compound; symmetry; case; theory; migration barrier [eV]
Fe₅CuAl₆; No. 65; copper vacancy (v_Cu) diffusion, path: the easiest; ML-r²SCAN on a learned potential's paths; 1.37